Estimates, from a fitted model

# ML-estimated melting point [K]
I₆Li₃Tb: 844
Br₇Re₃S₇: 654
Rh2NiSb: 1577
LiSc6Ge6: 1767
I₃Sc: 1009
CaF₄Ni: 1473
Cr₂In: 1444
Cl₃NTb₂: 1331
B₂W₂Zn: 2238
BrISn: 541
I₆Na₃Nd [Fm3̄m]: 816
Sc57Au13: 1594
In₁.₂Bi₀.₈Ga₄O₉: 1605
La₃Ru₄Sn₁₃: 1383
GdMn₅: 1432
Ba₁₂Cu₁₇O₂₉ [F4̄3m]: 1607